A fitted model's guesses for possibly hypothetical materials (not first-principles results):

| compound | symmetry | case | theory | remark | result |
|---|---|---|---|---|---|
| LaSbO4 (lanthanum orthoantimonate) | Pnc2 | - | ML-r2SCAN | - | hole mass 4 m_e |
| Na2Tl3PuO6 | C2/m | - | ML-r2SCAN | - | mean electron mass 3 electron masses |
| orthorhombic SnWO4(010)/tetragonal BaS3(100) interface, fit 2 | - | - | ML-r2SCAN+rVV10 | this method failed a lab check | work of separation 0.4 J/m² |
| BaCu2O2 | I41/amd | Mg on Cu's site | ML-HSE06 | further charges may be stable | transition level above valence band (+1/0) 2.4 eV |
| Ba2Pd3MgSb4 | P-4m2 | - | ML-r2SCAN+rVV10 | - | energy of formation -0.9 eV per atom |
| K2CeAs2O6 | P-3m1 | - | ML-r2SCAN | - | mean electron mass 39 electron masses |
| amorphous SiO2–HfO2 dielectric stack incorporating a layer of Ba–Sn–O with cation fractions of 50% Ba and 50% Sn | - | - | ML-r2SCAN | a learned potential made the glass; this method failed a lab check; the HfO2 is largely crystalline | threshold shift -0.80 V |
| Y3WN5 | Pnma | - | ML-TASK | - | estimated band gap 2.3 eV |